Predictions of a model fitted to DFT (not simulated directly).

Task: estimate the ML-r2SCAN+rVV10 with HSE06 band edges result for the Pd_Mg defect in ordered Mg0.2Cd0.8Te (space group R3m) (optimal growth conditions for forming the defect) (remark: further charges may be stable).
Answer: E_form (E_F at midgap) 1.16 eV

Task: estimate the ML-r2SCAN+rVV10 result for MnP-structured PtSi(011) with an Ag(111) overlayer (remark: this method failed a lab check).
Answer: ideal work of separation 2.13 J m⁻²

Task: estimate the ML-r2SCAN with HSE06 band edges result for the Gd_La defect in AlGdLa2O6 (space group P2_1/c) (remark: further charges may be stable).
Answer: (0/-1) thermodynamic transition level above the valence band edge 5.38 eV

Task: estimate the ML-r2SCAN+rVV10 result for CaP2Te12W4 (space group P-31m).
Answer: shear elastic modulus 23.0 GPa

Q: What does ML-r2SCAN give for crystalline La3Mo on amorphous Al2O3 with 7 O/nm² between them (remark: a learned potential made the glass)?
A: The work of separation with slabs frozen at the interface geometry is 2.70 J m⁻².

Task: estimate the ML-r2SCAN+rVV10 result for Na3S6Sc2Tl (space group C2/m).
Answer: formation enthalpy -1.58 eV atom⁻¹

Task: estimate the ML-r2SCAN+rVV10 result for bilayer HgBr2 (remark: this method failed a lab check).
Answer: W_sep 0.234 J m⁻²

Task: estimate the ML-r2SCAN result for PtSn4Zn12 (space group Im-3m).
Answer: formation enthalpy 0.00 eV atom⁻¹

Q: What does ML-r2SCAN+rVV10 give for the NiSi2(111)/monolayer WS2 contact?
A: The unrelaxed interfacial cleavage energy is 0.35 J m⁻².

Q: What does ML-r2SCAN give for the (114) surface of Zr4Cu3P8 (space group P-4m2)?
A: The electron work function is 4.47 eV.

Q: What does ML-r2SCAN+rVV10 give for amorphous Si45Y40Hf8Mg7 oxide (remark: a learned potential made the glass)?
A: The density (d) is 4.27 g/cm3.

Q: What does ML-r2SCAN give for the (110) surface of C2SiZn (space group I-42d)?
A: The surface energy σ is 1.73 J m⁻².